Predictions of a model fitted to DFT for real and hypothetical materials

[ML-r2SCAN+rVV10 with HSE06 band edges] orthorhombic Ba2ZnSb2(010) contacted by hexagonal HfB2(10-11) (remark: this method failed a lab check): n-type Schottky barrier = 0.15 eV
[ML-r2SCAN+rVV10 with HSE06 band edges] Pnma Cr3C(011) on R-3c AlF3(11-20) (remark: this method failed a lab check): n-type Schottky barrier = 3.06 eV